# ML estimates for known or invented materials (not simulated directly)

| Compound | Space group | Theory | Formation energy from the elements [eV per atom] |
|---|---|---|---|
| Th3P4-type Ce3S4 | - | ML-r²SCAN+rVV10 | -2.4 |
| orthorhombic InMg5Ca | #62 | ML-r²SCAN | -0.1 |
| orthorhombic In4Rh2NdSr | #38 | ML-r²SCAN | -0.7 |
| orthorhombic Ni8Fe | #65 | ML-r²SCAN | -0.1 |
| monoclinic Mg3Ag6P4S16 | #7 | ML-r²SCAN | -0.6 |
| hexagonal SnFeNi | #194 | ML-r²SCAN | 0.0 |
| YMn2Pd8 | C2/m | ML-r²SCAN | -0.5 |
| TlIn(SeO4)2 | C2/m | ML-r²SCAN | -1.0 |
| monoclinic Mg24Zn5Te14Ir3Pt4 | #11 | ML-r²SCAN | -0.8 |
| tetragonal ZnPt2Mo6 | #136 | ML-r²SCAN | -0.1 |
| triclinic PtScMnO5 | #2 | ML-r²SCAN+U | -2.1 |
| CaY4Ir5 | P4/mmm | ML-r²SCAN | -0.8 |